Rough figures, taken from calculations and perturbed at random

compound	system	functional	migration energy (within the (0 0 1) plane) [eV]
Ti	vacancy-mediated Sn_Ti (V_Ti partner), hcp	approximate r2SCAN	0.81